Machine-learning estimates, not calculations

ZrO2 (zirconium oxide) in No. 137, Ru diffusing interstitially, tetragonal, q = +2; ML-estimated DFT (r2SCAN); migration barrier 2.67 eV
ZnO (zinc oxide), migration of the Ti(Zn)–V(Zn) pair, q = 0; surrogate hybrid DFT (HSE06); migration barrier 1.53 eV
CaF2 (calcium fluoride) in No. 225, Te diffusing interstitially, fluorite-type, q = +2; ML-predicted DFT (r2SCAN); migration barrier 1.67 eV
AlAs (aluminum arsenide), migration of the Ga(As)–V(As) pair, q = -1; ML-DFT (r2SCAN); migration barrier 2.7 eV
Al2O3 (aluminum oxide) in No. 167, Mg diffusing interstitially, corundum, q = 0; ML-predicted DFT (r2SCAN); migration barrier 1.73 eV
YOF in R-3m, Ta migration by the interstitial mechanism, rhombohedral, charge +1; ML-DFT (r2SCAN); migration barrier 1.65 eV
GaP in F-43m, La migration by the interstitial mechanism, zinc-blende, charge +3; ML-DFT (r2SCAN); migration barrier 1.81 eV
SiC in P63mc, Sr migration by the interstitial mechanism, 4H, charge +2; estimated DFT (r2SCAN); migration barrier 2.37 eV